Values estimated by a neural network for real and hypothetical materials (not calculations):

Formula	Space group	Functional	Result
Pt3Sn(111) bonded to orthorhombic perovskite-type LaGaO3(120)	-	ML-r2SCAN+rVV10 with HSE06 band edges	electron Schottky barrier 2.89 eV
RuSb/AlN(10-10) Schottky junction	-	ML-DFT (r2SCAN)	interfacial energy 2.37 J/m2
USr2Rb2O6	C2/m	ML-DFT (r2SCAN)	effective mass of a hole (m*h) 4.6 m_e
Al8ScCa3	R3m	ML-DFT (r2SCAN)	ΔEf -0.36 eV/atom